Neural-network predictions for possibly hypothetical materials:

When Ni₃Si₄ (Pnma, #62) is calculated with ML-DFT (r2SCAN), the second-order elastic constant C12 is 138 GPa.

We ran ML-r2SCAN+rVV10 on Y₄GeSe₃ (Cmmm, #65) and found that its second-order elastic constant C12 is 25 GPa.

We ran ML-DFT (r2SCAN) on Zr₃NiO (Cmcm, #63) and found that its second-order elastic constant C12 is 112 GPa.

We ran ML-DFT (r2SCAN) on RbClO₄ (Pnma, #62) and found that its second-order elastic constant C12 is 14 GPa.

When Ni₅Ga₄Rh (P4/mmm, #123) is calculated with ML-DFT (r2SCAN), the second-order elastic constant C12 is 176 GPa.

When La₄Sn₃Zn (Pmm2, #25) is calculated with ML-DFT (r2SCAN), the second-order elastic constant C12 is 47 GPa.

When K₂BaMnPd₂O₈ (P3̄m1, #164) is calculated with ML-r2SCAN+U, the second-order elastic constant C12 is 51 GPa.

When LaCo₂Ge₂ (P4/nmm, #129) is calculated with ML-DFT (r2SCAN), the second-order elastic constant C12 is 52 GPa.

We ran ML-DFT (r2SCAN) on Hf₁₀Ga₁₂Ge₃Au₅ (P3̄m1, #164) and found that its second-order elastic constant C12 is 100 GPa.

We ran ML-r2SCAN+rVV10 on SrAg₂TeSe (I4₁md, #109) and found that its second-order elastic constant C12 is 22 GPa.

We ran ML-DFT (r2SCAN) on Ca(OH)₂ (Pnma, #62) and found that its second-order elastic constant C12 is 31 GPa.

We ran ML-DFT (r2SCAN) on Cu3Ni4Ir6Se2S16 (P1) and found that its second-order elastic constant C12 is 81 GPa.